Approximate values: calculated results with some random noise added.

The approximate HSE06 data give the (0/1−) thermodynamic transition level above the valence band edge for the N-vacancy pair (NSe–VSe) in 2H-tungsten diselenide as about 0.8 eV.
Property: (3−/6−) thermodynamic transition level above the valence band edge; system: the Sc-Ti pair (ScHf–TiHf) in orthorhombic hafnium dioxide (Pca2_1) (remark: some electrons of Sc_Hf–Ti_Hf(-6) may be the host's own; Sc_Hf–Ti_Hf(-6) may not be converged); approximate HSE06 value: about 6.0 eV.
In the approximate PBE0 description of Fe on Ga's site next to interstitial H in β-Ga2O3 (C2/m), the (1+/0) thermodynamic transition level above the valence band edge is about 3.52 eV.
With the approximate HSE06 functional, the (2+/1+) thermodynamic transition level above the valence band edge for a lanthanum–oxygen divacancy (VLa–VO) in rhombohedral perovskite lanthanum aluminum oxide works out to 0.45 eV.
Going by approximate PBE0, the (0/1−) thermodynamic transition level above the valence band edge for the Be-C pair (BeAl–CN) in aluminum nitride should be 2.2 eV.
Checked the approximate r2SCAN (1−/2−) thermodynamic transition level above the valence band edge for the Ba-W pair (BaHf–WHf) in monoclinic hafnium dioxide and got about 3.7 eV.
Approximate r2SCAN predicts the (1+/0) thermodynamic transition level above the valence band edge for Be on Ga's site next to Cl on O's site in beta-Ga2O3 (C2/m) to be -0.8 eV.
The approximate PBE0 data give the (3+/2+) thermodynamic transition level above the valence band edge for the B-vacancy pair (BAl–VN) in aluminum nitride (remark: B_Al–v_N can rearrange into a lower defect) as about 1.9 eV.
For the Ti-F pair (Ti_Zr–F_i) in monoclinic zirconium oxide (remark: the host may rearrange around Ti_Zr–F_i(0); Ti_Zr–F_i can rearrange into a lower defect), we find the approximate r2SCAN (0/1−) thermodynamic transition level above the valence band edge to be 0.58 eV.
The (1+/0) thermodynamic transition level above the valence band edge obtained with approximate HSE06 for the B-Sc pair (BAl–ScAl) in aluminum nitride is 0.32 eV.
Our approximate HSE06 estimate of the (0/1−) thermodynamic transition level above the valence band edge for a substitutional Mg impurity at the Si site (MgSi) in 4H-silicon carbide (P6_3mc) is about 1.09 eV.
In the case of the Lu-Sr pair (LuHf–SrHf) in monoclinic hafnium dioxide (remark: the host may rearrange around Lu_Hf–Sr_Hf(-1)), the (1−/3−) thermodynamic transition level above the valence band edge from approximate HSE06 is 1.80 eV.
For the (1−/2−) thermodynamic transition level above the valence band edge of Ta on Hf's site next to interstitial O in HfZrO4 (Pc, an ordered alloy), approximate HSE06 yields about 5.1 eV.
The (0/1−) thermodynamic transition level above the valence band edge obtained with approximate r2SCAN for the Ti-Y pair (TiHf–YHf) in monoclinic ordered Hf0.5Zr0.5O2 (Pc, an ordered alloy) is about 0.02 eV.
Approximate HSE06 puts the (1+/0) thermodynamic transition level above the valence band edge for the C-Ge pair (CO–GeAl) in α-aluminium oxide at about 2.5 eV.
Note that the approximate PBE0 (1−/2−) thermodynamic transition level above the valence band edge for the C-Li pair (CO–LiGa) in beta-gallia (remark: C_O–Li_Ga(-1) has rearranged away from the named sites; C_O–Li_Ga(-2) has rearranged away from the named sites) is about 4.20 eV.
Turning to the Cl-Mg pair (ClO–MgCu) in cuprite (dicopper oxide) (remark: Cl_O–Mg_Cu(0) can rearrange into a lower defect; Cl_O–Mg_Cu can rearrange into a lower defect), the approximate HSE06 (0/1−) thermodynamic transition level above the valence band edge amounts to 2.12 eV.
What does approximate PBE0 give for the (3−/4−) thermodynamic transition level above the valence band edge of the C-Sr pair (CO–SrHf) in monoclinic hafnium dioxide? about 4.59 eV.
